Values estimated by a neural network (not first-principles results)

compound & symmetry & theory & VLT (10 nm film) [%] \\
\hline
GaV$_8$AlTi$_{12}$ & P$\bar{1}$ & ML-DFT (r2SCAN) & 21.3 \\